Machine-learning estimates, not calculations

surrogate r2SCAN+rVV10 gives the rock-salt PaN(111)/monoclinic NbSb2(20-1) interface a W_sep of 2.8 J/m².

surrogate r2SCAN+rVV10 gives the cubic YZn(110)/cubic FeNi3(100) interface a W_sep of 3.6 J/m².

surrogate r2SCAN+rVV10 predicts that the hexagonal Sc2O2S(0001)/palmierite-type Ba3P2O8(0001) interface has a W_sep of 0.4 J/m².

surrogate r2SCAN+rVV10 predicts that Be(0001) bonded to rock salt-structured ZrN(001) (remark: this method has passed no lab check, and failed one on pairs that react) has a W_sep of 2.3 J/m².

surrogate r2SCAN+rVV10 predicts that Au(001) on NbB(111) (CrB structure) (remark: this method has passed no lab check, and failed one on pairs that react) has a W_sep of 3.3 J/m².

surrogate r2SCAN+rVV10 gives the rhombohedral Ni3Se2(01-12)/bcc Nb(110) interface a W_sep of 3 J/m².

surrogate r2SCAN+rVV10 predicts that P213 PtAl(110) on I-4 Ni3P(110) has a W_sep of 2.7 J/m².

surrogate r2SCAN+rVV10 predicts that F-43m GaN(111)A on P63/mmc GaS(0001) has a W_sep of 0.1 J/m².

surrogate r2SCAN+rVV10 predicts that the hexagonal AuSn(10-10)/orthorhombic Pd3Te2(021) interface has a W_sep of 1.7 J/m².

surrogate r2SCAN+rVV10 predicts that R-3m Bi4Se3(0001) on P63/mmc AgCoO2(0001) (remark: this method failed a lab check: work of separation) has a W_sep of 1.3 J/m².

surrogate r2SCAN+rVV10 gives Fm-3m LaS(100) on P4/mmm CuAu(110) a W_sep of 1.9 J/m².

surrogate r2SCAN+rVV10 gives the cubic YH2(110)/orthorhombic YAlO3(001) interface (remark: this method failed a lab check: work of separation) a W_sep of 1.9 J/m².